To the reader: each result here is what a machine-learned model estimates the named functional would give, not a calculation or measurement. Some random noise has been added.

Applied to ScNi2Ga (relaxed from COD 1523490) on Si(110) with interstitial Li at the interface (remark: an idealized interface), ML-predicted r2SCAN gives the segregation energy (final minus initial energy as the dopant leaves the semiconductor interior for the best interface site) as -0.38 eV.
The ML-predicted r2SCAN result for the segregation energy per dopant atom of Cr at an interstitial site at the Ge(001) face beneath a layer of NiSi (remark: an idealized interface) is -1.9 eV.
The pair binding energy (energy of the isolated neutral defects minus that of the neutral pair) for In2O3 with the Si-on-In substitution sitting right next to substitutional Bi on the O site, according to ML-predicted HSE06, is 1.7 eV.
The binding energy (neutral pair relative to its separate neutral parts, positive if bound) obtained with ML-predicted HSE06 for a complex of an interstitial O atom and the Na_Ga substitutional defect at nearest-neighbour separation in GaAs is 0.9 eV.
